Surrogate-model predictions

crystal	method	remark	work of separation [J/m²]
orthorhombic CoB(210)/tetragonal BaWO4(001) interface	ML-predicted r2SCAN+rVV10	this method failed a lab check: work of separation	0.66
CsCl-type YbIn(111)/trigonal MgO2H2(0001) interface	ML-predicted r2SCAN+rVV10	this method failed a lab check: work of separation	0.97
β′-NbRu(101)/cubic NbO(100) interface	ML-predicted r2SCAN+rVV10	-	4.62
cubic KBr(100)/monoclinic Ta2O5(110) interface	ML-predicted r2SCAN+rVV10	-	0.6
tetragonal ZrO2(100)/cubic LaAlO3(110) interface	ML-predicted r2SCAN+rVV10	-	2.29
P63/mmc Ta4AlC3(0001) on I4/mmm TiAl3(112)	ML-predicted r2SCAN+rVV10	-	4.12
tetragonal Ti2N(110)/hexagonal Nb2GaC(0001) interface	ML-predicted r2SCAN+rVV10	-	3.93
cubic RuAl(110)/B1 NaI(100) interface	ML-predicted r2SCAN+rVV10	this method failed a lab check: work of separation	0.57
Pmmn RuB2(100) on Pm-3m PdCu3(110)	ML-predicted r2SCAN+rVV10	-	3.54
orthorhombic FeAl3Si2(001)/half-Heusler NbFeSb(100) interface	ML-predicted r2SCAN+rVV10	this method failed a lab check: work of separation	3.4
orthorhombic BaCl2(001)/hexagonal BeO(10-10) interface	ML-predicted r2SCAN+rVV10	-	0.46
hexagonal CdS(11-20)/tetragonal Zr3GeO8(001) interface	ML-predicted r2SCAN+rVV10	-	0.73